Predictions of a model fitted to DFT for possibly hypothetical materials (not first-principles results):

PtIr<sub>2</sub>Ni<sub>4</sub>TiTa<sub>3</sub> (space group P1) by ML-r2SCAN → shear modulus 94 GPa